Estimates for ideal, clean interfaces

We ran ML-predicted r2SCAN+rVV10 on a ZrC(100)/In(101) stack and found that its work of separation per unit area is 1.5 J m-2.

When La(111) on rock salt-structured NbN(001) is calculated with ML-predicted r2SCAN+rVV10 (remark: this method has passed no lab check, and failed one on pairs that react), the interface separation energy is 2.3 J m-2.